These calculated values have been blurred a little, so none is exact

| compound | symmetry | system | method | remark | result |
|---|---|---|---|---|---|
| monoclinic hafnia | P21/c, No. 14 | S–N complex (S_O–N_O) | approximate hybrid DFT (HSE06) | a level of N_O–S_O may be missing | association energy (EF at midgap, positive = bound) 0.44 eV |
| m-zirconium dioxide | - | O–H complex (O_i–H_i) | approximate hybrid DFT (HSE06) | - | association energy (H_i^• + O_i^• -> (H_i-O_i)^••, positive = bound) -0.21 eV |
| α-quartz SiO2 | P3221 | Al on Si's site next to Ge on Si's site | approximate hybrid DFT (HSE06) | - | (+1/0) level relative to the valence band maximum -0.06 eV |
| 4H-silicon carbide | P63mc, No. 186 | P–F complex (P_C–F_C) | approximate hybrid DFT (HSE06) | F_C–P_C(+4) may not be converged | association energy (EF at the VBM, positive = bound) -0.75 eV |